SrAuAs3 (I4mm)
functional: ML-DFT (r2SCAN)
longitudinal wave speed c_L: 3.34 km/s

ordered Mg0.75Zn0.25 (Pm-3n)
functional: ML-DFT (r2SCAN)
longitudinal wave speed c_L: 5.45 km/s

Y3Mg3RhMnCu (P-6)
functional: ML-DFT (r2SCAN)
longitudinal wave speed c_L: 4.55 km/s

MgY4S8 (C2/m)
functional: ML-DFT (r2SCAN)
longitudinal wave speed c_L: 5.31 km/s

TiGeF8 (Pmm2)
functional: ML-DFT (r2SCAN)
longitudinal wave speed c_L: 3.97 km/s

Y4ScTaRe4 (Pmm2)
functional: ML-DFT (r2SCAN)
longitudinal wave speed c_L: 4.08 km/s

Ir2AlSb (C2/m)
functional: ML-DFT (r2SCAN)
longitudinal wave speed c_L: 4.61 km/s

LaSi2 (I41/amd)
functional: ML-DFT (r2SCAN)
longitudinal wave speed c_L: 5.23 km/s

RhPd3Ge4 (Pm)
functional: ML-DFT (r2SCAN)
longitudinal wave speed c_L: 4.92 km/s

TiAl3Fe2Ir3Ru3 (Pmma)
functional: ML-DFT (r2SCAN)
longitudinal wave speed c_L: 6.00 km/s

NbInMg (P63/mmc)
functional: ML-DFT (r2SCAN)
longitudinal wave speed c_L: 5.26 km/s

Mg4Ru2Fe3 (C2/m)
functional: ML-DFT (r2SCAN)
longitudinal wave speed c_L: 5.15 km/s

Ba4Mg3 (I4/mmm)
functional: ML-DFT (r2SCAN)
longitudinal wave speed c_L: 2.78 km/s

La3Ni2 (C2/m)
functional: ML-DFT (r2SCAN)
longitudinal wave speed c_L: 2.84 km/s

Ti2NbPd3Pb2 (I4mm)
functional: ML-DFT (r2SCAN)
longitudinal wave speed c_L: 3.92 km/s

V2Ir21B6 (Cm)
functional: ML-DFT (r2SCAN)
longitudinal wave speed c_L: 5.33 km/s